Estimates, from a fitted model

For each compound: ML-estimated thermal conductivity κ [W/(cm K)]; ML-estimated Debye temperature [kelvin]
Ge0.8Sn0.2 = 0.079 309
KRb3Se2 (potassium rubidium selenide) = 0.015 151
Mn3Ga2Se6 (manganese gallium selenide) = 0.026 209
intermetallic TbIrSn = 0.10 245
Na2ZnSnSe4 = 0.009 189
monoclinic Ga13K3S21 (gallium potassium sulfide) [#8] = 0.015 267
Tm3Al5O12 garnet = 0.09 635
Ca3GaSb3 (calcium gallium antimonide) = 0.015 246
Rb4PbCl6 (rubidium lead chloride) = 0.0047 147
FeBrO [Pmmn] = 0.071 236
DyLiEuH2O2 = 0.032 376
LiGe2BiO6 = 0.018 353
HoIn2Sb4IO12 = 0.020 292
Ag9LaTe6 (silver lanthanum telluride) = 0.0026 154
Nd6Ga12NiO28 (neodymium gallium nickel oxide) = 0.034 466
SbSn2Rh = 0.22 253
ZrNi5As3 = 0.027 369
Na2ZrTeO6 = 0.037 577
Rh2Si2O7 = 0.14 586
copper(I) fluoride (CuF) = 0.023 233
monoclinic NiMg(SiO3)2 [#15] = 0.062 710
CoAsTe3 = 0.014 201
Bi4Br18Cl3Rb9 = 0.0029 127
Lu1.3Yb0.7Si2O7 = 0.049 474
Mg0.54Zn0.46Se (magnesium zinc selenide) = 0.047 261
GaSe0.1Te0.9 = 0.045 185
Nd(KO)3 = 0.017 295
OsC5BrO5 = 0.041 201
intermetallic CaCr2Bi2 = 0.08 179
intermetallic CsZnBi = 0.014 140
InSiO3 = 0.13 465
CuSi2 (copper silicide) = 0.30 475